Q: What does ML-r2SCAN+rVV10 give for amorphous Ge₀.₀₉Te₀.₄₇S₀.₄₄ (remark: a learned potential made the glass)?
A: The density (d) is 4.3 g/cm3.

Task: estimate the ML-r2SCAN+rVV10 result for amorphous Hf34Te55Se11 (remark: a learned potential made the glass).
Answer: density (d) 7.8 g/cm3

Q: What does ML-r2SCAN+rVV10 give for amorphous Hf₀.₆₄B₀.₂₅Sr₀.₁₁O₁.₇₇ (remark: a learned potential made the glass)?
A: The density (d) is 7.4 g/cm3.

Q: What does ML-r2SCAN+rVV10 give for amorphous Ge₀.₄₄In₀.₂₉Zn₀.₂₇O₁.₅₉ (remark: a learned potential made the glass)?
A: The density (d) is 5.4 g/cm3.

Task: estimate the ML-r2SCAN+rVV10 result for amorphous silicon titanium oxynitride (Ti/(Si+Ti) = 0.26, N/(N+O) = 0.75) (remark: a learned potential made the glass).
Answer: density (d) 3.2 g/cm3

Task: estimate the ML-r2SCAN+rVV10 result for amorphous Ta₀.₄₃Nb₀.₂₉In₀.₂₈O₂.₂₂ (remark: a learned potential made the glass).
Answer: density (d) 6.5 g/cm3

Q: What does ML-r2SCAN+rVV10 give for amorphous calcium boron oxynitride (B/(Ca+B) = 0.43, N/(N+O) = 0.32) (remark: a learned potential made the glass)?
A: The density (d) is 2.7 g/cm3.

Task: estimate the ML-r2SCAN+rVV10 result for amorphous Ta45Sr37Ti18 oxide (remark: a learned potential made the glass).
Answer: density (d) 6.1 g/cm3

Q: What does ML-r2SCAN give for amorphous Co64B17Ta11Fe8 (remark: a learned potential made the glass)?
A: The density (d) is 9.9 g/cm3.

Task: estimate the ML-r2SCAN+rVV10 result for amorphous Ge₀.₂₁Sb₀.₄₆S₀.₃₃ (remark: a learned potential made the glass).
Answer: density (d) 4.8 g/cm3

Q: What does ML-r2SCAN+rVV10 give for amorphous Zn₀.₄₈Ga₀.₂₄Al₀.₁₅In₀.₁₃O₁.₂₆ (remark: a learned potential made the glass)?
A: The density (d) is 5.3 g/cm3.

Q: What does ML-r2SCAN+rVV10 give for amorphous Ta₀.₈₉W₀.₁₁O₂.₅₆ (remark: a learned potential made the glass)?
A: The density (d) is 7.2 g/cm3.

Q: What does ML-r2SCAN+rVV10 give for amorphous Ba76Pb22Bi2 oxide (remark: a learned potential made the glass)?
A: The density (d) is 6.2 g/cm3.

Task: estimate the ML-r2SCAN+rVV10 result for amorphous Cu63Hf32Zr5 oxide (remark: a learned potential made the glass).
Answer: density (d) 7.4 g/cm3

Q: What does ML-r2SCAN+rVV10 give for amorphous Ca₀.₆₉W₀.₂₆In₀.₀₅O₁.₅₅ (remark: a learned potential made the glass)?
A: The density (d) is 4.6 g/cm3.

Q: What does ML-r2SCAN+rVV10 give for amorphous Si₀.₅₆B₀.₂₅Al₀.₁₉O₁.₇₈ (remark: a learned potential made the glass)?
A: The density (d) is 2.2 g/cm3.

Task: estimate the ML-r2SCAN+rVV10 result for amorphous In₀.₁₄Ge₀.₁Si₀.₄₂Te₀.₃₄ (remark: a learned potential made the glass).
Answer: density (d) 4.6 g/cm3

Q: What does ML-r2SCAN+rVV10 give for amorphous Si₂₅.₉Sr₅.₄Y₄.₇O₆₄.₁ (remark: a learned potential made the glass)?
A: The density (d) is 3.1 g/cm3.

Q: What does ML-r2SCAN+rVV10 give for amorphous Ta₀.₇₉Ti₀.₁₅Pb₀.₀₆O₂.₃₃ (remark: a learned potential made the glass)?
A: The density (d) is 7.2 g/cm3.

Task: estimate the ML-r2SCAN+rVV10 result for amorphous La35Ta26Zr22Al17 oxide (remark: a learned potential made the glass).
Answer: density (d) 6.3 g/cm3

Task: estimate the ML-r2SCAN+rVV10 result for amorphous Si75Zr17Ti8 oxide (remark: a learned potential made the glass).
Answer: density (d) 2.7 g/cm3

Task: estimate the ML-r2SCAN+rVV10 result for amorphous Ge₀.₃₉P₀.₀₈Se₀.₄₅S₀.₀₈ (remark: a learned potential made the glass).
Answer: density (d) 4.3 g/cm3

Q: What does ML-r2SCAN+rVV10 give for amorphous Si₀.₁₇Sb₀.₂₉Te₀.₄₉S₀.₀₅ (remark: a learned potential made the glass)?
A: The density (d) is 5.0 g/cm3.

Q: What does ML-r2SCAN+rVV10 give for amorphous Ti13Sb11Se67Te9 (remark: a learned potential made the glass)?
A: The density (d) is 4.7 g/cm3.

Task: estimate the ML-r2SCAN+rVV10 result for amorphous Ge₀.₄₇Zr₀.₃₆La₀.₁₇O₁.₉₂ (remark: a learned potential made the glass).
Answer: density (d) 5.1 g/cm3

Q: What does ML-r2SCAN+rVV10 give for amorphous Si28As14Se58 (remark: a learned potential made the glass)?
A: The density (d) is 3.5 g/cm3.

Task: estimate the ML-r2SCAN+rVV10 result for amorphous Ti₀.₄₆Hf₀.₃₈Al₀.₁₆O₁.₉₂ (remark: a learned potential made the glass).
Answer: density (d) 6.1 g/cm3

Task: estimate the ML-r2SCAN+rVV10 result for amorphous Ta₂₇.₁La₂O₇₀.₈ (remark: a learned potential made the glass).
Answer: density (d) 7.4 g/cm3

Task: estimate the ML-r2SCAN+rVV10 result for amorphous Hf64Si28Mg8 oxide (remark: a learned potential made the glass).
Answer: density (d) 7.0 g/cm3

Task: estimate the ML-r2SCAN+rVV10 result for amorphous Si59B27Zr14 oxynitride with 63% N (remark: a learned potential made the glass).
Answer: density (d) 3.1 g/cm3

Q: What does ML-r2SCAN+rVV10 give for amorphous B₀.₆₄La₀.₂Al₀.₁₆O₁.₅ (remark: a learned potential made the glass)?
A: The density (d) is 3.4 g/cm3.

Task: estimate the ML-r2SCAN result for Al₀.₆₉Nb₀.₁B₀.₂₁ glass (remark: a learned potential made the glass).
Answer: density (d) 3.8 g/cm3